Learned estimates of DFT results for possibly hypothetical materials.

ML-DFT-r2SCAN run on orthorhombic PtBaSe₂O₇ in Pnma finished: mdh* = 5.3 m₀
ML-DFT-r2SCAN run on rhombohedral NpMnAg₂O₆ in R3 finished: mdh* = 6.6 m₀
ML-DFT-r2SCAN run on monoclinic IrLiK₃Se₄ in C2/c finished: mdh* = 5.3 m₀
ML-r²SCAN+rVV10 run on CaTl2I4 in C2/m finished: mdh* = 1.71 m₀
ML-r²SCAN+U run on KTl2Cu2F7 in I4/mmm finished: mdh* = 3.50 m₀
ML-DFT-r2SCAN run on cubic Y₃Sb₅O₁₂ in I4̄3m finished: mdh* = 10.7 m₀
ML-r²SCAN+rVV10 run on orthorhombic Cu₃CrSc₄Li₆K₂Br₁₆ in Pmn2₁ finished: mdh* = 4.2 m₀
ML-DFT-r2SCAN run on monoclinic Sr₅BaO₆ in C2/m finished: mdh* = 4.7 m₀
ML-r²SCAN+U run on CaY2CoO6 in C2/m finished: mdh* = 4.9 m₀
ML-r²SCAN+rVV10 run on monoclinic HgCsBrF₂ in P2₁/m finished: mdh* = 5.8 m₀
ML-r²SCAN+U run on rhombohedral MgSrRb₂F₆ in R3̄ finished: mdh* = 27.9 m₀
ML-r²SCAN+rVV10 run on rhombohedral Bi₂Sr₃Se₂S₄ in R3̄m finished: mdh* = 1.13 m₀
ML-r²SCAN+rVV10 run on Tl2Zr2PaSe6 in C2/m finished: mdh* = 9.5 m₀
ML-DFT-r2SCAN run on orthorhombic ZnNi₂F₆ in Pnnm finished: mdh* = 12.8 m₀
ML-r²SCAN+U run on orthorhombic TiCu₃O₄ in Pnnm finished: mdh* = 7.9 m₀
ML-DFT-r2SCAN run on CsAg2Cu3P2 in R-3m finished: mdh* = 1.23 m₀
ML-r²SCAN+rVV10 run on tetragonal AlAg₅Cl₈ in I4̄m2 finished: mdh* = 5.7 m₀
ML-DFT-r2SCAN run on rhombohedral NbCaF₆ in R3̄m finished: mdh* = 15.8 m₀
ML-r²SCAN+rVV10 run on C11H5F4ScO in P-1 finished: mdh* = 7.7 m₀
ML-DFT-r2SCAN run on triclinic Ti₂O₃F₂ in P1̄ finished: mdh* = 5.3 m₀
ML-r²SCAN+rVV10 run on cubic SnAl₄S₄ in Pa3̄ finished: mdh* = 5.8 m₀
ML-r²SCAN+rVV10 run on triclinic Ba₂LiRbBr₆ in P1 finished: mdh* = 6.2 m₀
ML-DFT-r2SCAN run on orthorhombic BeO₂H₂ in Pnma finished: mdh* = 4.8 m₀
ML-r²SCAN+rVV10 run on triclinic C₁₂H₁₂CdCl₂N₂O₂ in P1̄ finished: mdh* = 5.7 m₀
ML-r²SCAN+rVV10 run on CsCuSc in P21/m finished: mdh* = 3.9 m₀
ML-r²SCAN+rVV10 run on C10H7N3Sn2 in P21/m finished: mdh* = 3.80 m₀
ML-DFT-r2SCAN run on ScNb3(VO4)6 in R3 finished: mdh* = 10.9 m₀
ML-r²SCAN+U run on triclinic Mn₃Cr₄P₆O₂₄ in P1̄ finished: mdh* = 8.3 m₀
ML-r²SCAN+rVV10 run on monoclinic BiY₂Rb₃Se₆ in C2/m finished: mdh* = 5.0 m₀
ML-DFT-r2SCAN run on PbSnF6 in R-3 finished: mdh* = 4.9 m₀
ML-r²SCAN+rVV10 run on monoclinic AuCs₆H₃F₂ in C2/m finished: mdh* = 2.76 m₀
ML-r²SCAN+rVV10 run on orthorhombic SnMgLa₂Se₅ in Cmc2₁ finished: mdh* = 0.96 m₀